Surrogate-model predictions

When the nearest-neighbour pair of a single N atom replacing As and substitutional C on the Ga site in ZB GaAs is calculated with ML-estimated HSE06, the binding energy associated with C_Ga(-1) + N_As(0) → C_Ga–N_As(-1) is 0.68 eV.

We ran ML-estimated HSE06 on the Na-on-Al substitution immediately neighbouring the Fe-on-Al substitution in α-Al2O3 (R-3c) and found that its fixed-charge binding energy (q = +3) is -0.02 eV.

We ran surrogate HSE06 on zirconium at a magnesium site next to a hydrogen atom at an interstitial site in rock-salt MgO and found that its stabilization energy of the pair in Zr_Mg(0) + H_i(-1) → Zr_Mg–H_i(-1) is 0.75 eV.

When the Al_Ga-Re_Ga complex in zinc-blende GaP is calculated with surrogate HSE06, the binding energy (positive if they attract) (Al_Ga(0) + Re_Ga(+1) → Al_Ga–Re_Ga(+1)) is 0.05 eV.

When the P_O-K_i pair in α-quartz SiO2 is calculated with ML-predicted HSE06, the equilibrium binding energy at the valence band's top is -1.03 eV.

We ran estimated HSE06 on a Si atom occupying a C site paired with a Sn atom occupying a C site in diamond and found that its binding energy (positive if they attract) (Si_C(0) + Sn_C(0) + h⁺ → Si_C–Sn_C(+1)) is -2 eV.

When one Ga atom in place of a host B atom paired with La on the B sublattice at nearest-neighbour distance in h-BN (P63/mmc) is calculated with ML-HSE06, the complex binding energy with E_F at the conduction band's bottom is 0.53 eV.

We ran surrogate HSE06 on a complex of the B-on-Si substitution and the Ag_Si substitutional defect at nearest-neighbour separation in silicon and found that its Fermi-level-dependent binding energy at the valence band's top is 0.73 eV.

We ran estimated hybrid DFT (HSE06) on Li on Ga's site next to interstitial vanadium (V, which isn't a vacancy) in wurtzite GaN (P63mc) and found that its binding energy (positive if they attract) (Li_Ga(-2) + vanadium_i(+1) → Li_Ga–vanadium_i(-1)) is 2.26 eV.

When the In-on-Si substitution next to B occupying one Si site in beta-Si3N4 is calculated with ML-predicted HSE06, the binding energy, neutral complex from neutral partners is 0.9 eV.

When a single Na atom replacing In adjacent to the Al-on-In substitution in In0.5Ga0.5As, with In and Ga in alternate (001) planes (the real alloy is mostly random) is calculated with estimated HSE06, the binding energy (positive if they attract) (Al_In(0) + Na_In(0) → Al_In–Na_In(0)) is 0.08 eV.

When Al on Zn's site next to Hf on Zn's site in InGaZnO4 (P2/m) (an ordered alloy) is calculated with ML-estimated HSE06, the binding energy in the neutral charge state is -0.51 eV.